Estimated by a model fitted to DFT

Crystal  Space group  Case  Theory  Migration barrier [eV]
tetragonal zirconia  P42/nmc, #137  Ti_{i} migration, q=+1  surrogate r2SCAN  2.23
3C-silicon carbide  F-43m, #216  W_{i} migration, q=0  surrogate r2SCAN  2.21
cadmium telluride (CdTe)  -  vacancy-assisted diffusion of substitutional C on Te sites, q=0  estimated r2SCAN  1.65
Al2O3  R-3c  Se migration by the vacancy mechanism, corundum, on O's site, paired with a vacancy of O, charge +2  ML-estimated r2SCAN  2.63
fluorite-type calcium fluoride  Fm-3m, #225  Sb_{i} migration, q=+1  ML-predicted r2SCAN  1.11
zinc-blende boron arsenide  F-43m, #216  interstitial vanadium diffusion, q=0  ML-r2SCAN  2.54
rhombohedral lithium tantalate  R3c, #161  Ru_{i} migration, q=+2  estimated r2SCAN  2.41
silicon (Si)  -  Ni_{i} migration, q=+1  ML-estimated HSE06  0.22